# Learned estimates of DFT results for real and hypothetical materials

Ba9Ga2SiB2H12F14 (Cc) by ML-HSE → predicted band gap 2.8 eV
Ce2ScWCN7 (R3c) by ML-HSE → predicted band gap 2.2 eV
Na2CdSiO4 (I-4) by ML-HSE → predicted band gap 4.2 eV
ZnSiS3 (Pca21) by ML-HSE → predicted band gap 3.9 eV
Fe16H17TiO2 (P-1) by ML-HSE → predicted band gap 0.1 eV
Ba5Zr2N6 (P-1) by ML-DD-r2SCANH with spin-orbit coupling → predicted band gap 2.6 eV
DyAsSe (Pnma) by ML-HSE (remark: 4f levels left out) → predicted band gap 0.1 eV
Sc3YO6 (P63) by ML-HSE → predicted band gap 5.3 eV
Ta2Mo2W2O17 (C2) by ML-HSE → predicted band gap 3.5 eV
PbZrV2O8 (P2/c) by ML-HSE → predicted band gap 3.6 eV
BaCdF4 (Cmc21) by ML-HSE → predicted band gap 6.1 eV
RaMg2SnMoPO9 (P3221) by ML-HSE → predicted band gap 2.8 eV
SiCl3 (R-3) by ML-HSE → predicted band gap 6.0 eV
Co3FeTe4 (P-43m) by ML-HSE → predicted band gap 1.0 eV
SrZnBi2 (P31m) by ML-HSE → predicted band gap 0.0 eV
Be4Cd3HgGe8As16 (I4/mmm) by ML-GW (G0W0@r2SCAN) → predicted band gap 0.7 eV